Estimates, from a fitted model

Columns: ML-estimated volume per atom [Å³]; ML-estimated Debye temperature [K]
Li2V2H7I10 is 25, 139
Lu1.8Gd0.2MnCoO6 is 11.0, 413
Ni12Al3Si4 is 11.5, 452
Na0.4VAg1.6O3F is 13.5, 253
CsTiPO5 is 14.7, 450
Mn13Al3.94Bi0.06Si2Sb2O28 is 11.4, 501
As2Br2C6GeH16 is 12.3, 204
Sr2EuBr2O2 is 24, 246
Rh3Pb2P2 is 17.8, 241
GdAsS is 21, 319
B6Ag3O10Br is 11.3, 435
Yb8Sn3 is 31, 173
La2ScFeO6 is 12.7, 478
Li0.8Ag0.2Cu2Ge is 13.3, 310
MoH10SeO9 is 9.9, 299
C5H4I2As2 is 18.6, 153